{"formula": "melt-quenched amorphous In2O3–SiO2–Al2O3 (69 mol% In2O3, 23 mol% SiO2, 8 mol% Al2O3)", "xc": "ML-DFT (r2SCAN)", "remark": "a learned potential made the glass", "static dielectric constant": 14}
{"formula": "melt-quenched amorphous Ge9As7Te84 (at.%)", "xc": "ML-DFT (r2SCAN)", "remark": "a learned potential made the glass", "static dielectric constant": 33}
{"formula": "amorphous Mo71Si29 oxide", "xc": "ML-DFT (r2SCAN)", "remark": "a learned potential made the glass", "static dielectric constant": 9}
{"formula": "melt-quenched amorphous GeO2–Ga2O3–In2O3–Al2O3 (49.6 mol% GeO2, 20.3 mol% Ga2O3, 18 mol% In2O3, 12 mol% Al2O3)", "xc": "ML-DFT (r2SCAN)", "remark": "a learned potential made the glass", "static dielectric constant": 11}
{"formula": "melt-quenched amorphous Ca43As15Se42 (at.%)", "xc": "ML-DFT (r2SCAN)", "remark": "a learned potential made the glass", "static dielectric constant": 15}
{"formula": "melt-quenched amorphous ZrO2–P2O5 (76.5 mol% ZrO2, 23.5 mol% P2O5)", "xc": "ML-DFT (r2SCAN)", "remark": "a learned potential made the glass", "static dielectric constant": 13}
{"formula": "melt-quenched amorphous TeO2–In2O3–SnO2 (69.5 mol% TeO2, 19.8 mol% In2O3, 10.8 mol% SnO2)", "xc": "ML-DFT (r2SCAN)", "remark": "a learned potential made the glass", "static dielectric constant": 17}
{"formula": "amorphous Al72La15Sb13 oxynitride with 22% N", "xc": "ML-DFT (r2SCAN)", "remark": "a learned potential made the glass", "static dielectric constant": 13}
{"formula": "amorphous Ge44Sb22S34", "xc": "ML-DFT (r2SCAN)", "remark": "a learned potential made the glass", "static dielectric constant": 24}
{"formula": "melt-quenched amorphous Hf33As10Te46Se11 (at.%)", "xc": "ML-DFT (r2SCAN)", "remark": "a learned potential made the glass", "static dielectric constant": 20}
{"formula": "melt-quenched amorphous Hf0.41Al0.36Si0.23O0.73N0.73", "xc": "ML-DFT (r2SCAN)", "remark": "a learned potential made the glass", "static dielectric constant": 15}
{"formula": "amorphous As35Se61S4", "xc": "ML-DFT (r2SCAN)", "remark": "a learned potential made the glass", "static dielectric constant": 11}
{"formula": "melt-quenched amorphous CaO–Ta2O5–SiO2 (84 mol% CaO, 10.5 mol% Ta2O5, 5.5 mol% SiO2)", "xc": "ML-DFT (r2SCAN)", "remark": "a learned potential made the glass", "static dielectric constant": 14}
{"formula": "melt-quenched amorphous Si0.63Sr0.24Ge0.13O0.56N0.8", "xc": "ML-DFT (r2SCAN)", "remark": "a learned potential made the glass", "static dielectric constant": 10}
{"formula": "amorphous Hf61Al23Nb16 oxide", "xc": "ML-DFT (r2SCAN)", "remark": "a learned potential made the glass", "static dielectric constant": 18}
{"formula": "amorphous Mn63La37 oxide", "xc": "ML-DFT (r2SCAN)", "remark": "a learned potential made the glass", "static dielectric constant": 16}
{"formula": "amorphous Al61Ti21Hf18 oxide", "xc": "ML-DFT (r2SCAN)", "remark": "a learned potential made the glass", "static dielectric constant": 14}
{"formula": "amorphous Ta74Al26 oxide", "xc": "ML-DFT (r2SCAN)", "remark": "a learned potential made the glass", "static dielectric constant": 15}
{"formula": "amorphous Ge53Pd25Ti22 oxide", "xc": "ML-DFT (r2SCAN)", "remark": "a learned potential made the glass", "static dielectric constant": 10}
{"formula": "melt-quenched amorphous Mg0.8Al0.2O0.1N0.67", "xc": "ML-DFT (r2SCAN)", "remark": "a learned potential made the glass", "static dielectric constant": 11}
{"formula": "amorphous Ti66As34 oxide", "xc": "ML-DFT (r2SCAN)", "remark": "a learned potential made the glass", "static dielectric constant": 19}
{"formula": "melt-quenched amorphous Si0.67Ca0.33O1.02N0.44", "xc": "ML-DFT (r2SCAN)", "remark": "a learned potential made the glass", "static dielectric constant": 9}
{"formula": "melt-quenched amorphous Ta2O5–Y2O3 (85 mol% Ta2O5, 15 mol% Y2O3)", "xc": "ML-DFT (r2SCAN)", "remark": "a learned potential made the glass", "static dielectric constant": 19}
{"formula": "amorphous Fe36Pb34Ge30 oxide", "xc": "ML-DFT (r2SCAN)", "remark": "a learned potential made the glass", "static dielectric constant": 15}